Mo3Ga on InAs(110) by ML-r2SCAN -> interface energy 1.48 J/m^2
Nb₆C₅/ZnS(110) stack by ML-r2SCAN -> interface energy 0.89 J/m^2